Surrogate-model predictions for materials that may not exist.

| Crystal | Symmetry | Method | Elastic stiffness C11 [GPa] |
|---|---|---|---|
| Al3InCu32Ge12 | F-43m | ML-r2SCAN meta-GGA | 194 |
| La6Co3Ni4Ge4 | Cmmm, no. 65 | ML-r2SCAN meta-GGA | 126 |
| V9Te8 | P1, no. 1 | ML-r2SCAN meta-GGA | 75 |
| meridianiite-type MgCrO4·11H2O | - | ML-r2SCAN+rVV10 | 48 |
| Ca8BiN5 | I-4, no. 82 | ML-r2SCAN+rVV10 | 129 |
| Mn2PoTeSe2 | F-43m, no. 216 | ML-r2SCAN meta-GGA | 51 |
| Ni4C2SbS | P-6m2, no. 187 | ML-r2SCAN meta-GGA | 244 |
| Pd3Cu3In2 | Pmmm, no. 47 | ML-r2SCAN meta-GGA | 195 |
| La3Al6Ga2 | Im-3m | ML-r2SCAN meta-GGA | 120 |
| Ba5Sc2Zn6Si2Au5 | Pm, no. 6 | ML-r2SCAN meta-GGA | 76 |
| LaV6Ir2Pd4W5 | Cmmm | ML-r2SCAN meta-GGA | 336 |
| BaCa2Zn2Si2 | R-3m, no. 166 | ML-r2SCAN meta-GGA | 103 |
| Nb2RuPd | R-3m, no. 166 | ML-r2SCAN meta-GGA | 324 |
| Ir5Zn3 | Cmmm | ML-r2SCAN meta-GGA | 357 |
| Hf4Al6Fe2Co9 | P-31m, no. 162 | ML-r2SCAN meta-GGA | 300 |
| RbAlP2Se7 | C2 | ML-r2SCAN+rVV10 | 47 |
| SrMg6Pt2 | P4/mmm | ML-r2SCAN meta-GGA | 76 |
| MgOsAl2 | P4/mmm, no. 123 | ML-r2SCAN meta-GGA | 233 |
| Ti2VB2 | P4/mbm, no. 127 | ML-r2SCAN meta-GGA | 422 |
| Ni3PtO5 | Pm, no. 6 | ML-r2SCAN+U | 291 |
| BiPtO4 | P1, no. 1 | ML-r2SCAN meta-GGA | 223 |
| Y4IrPd2Ag | R-3m, no. 166 | ML-r2SCAN meta-GGA | 144 |
| Ru4Al3 | I4/mmm, no. 139 | ML-r2SCAN meta-GGA | 383 |
| Sr3In2SnAl | Imm2 | ML-r2SCAN meta-GGA | 72 |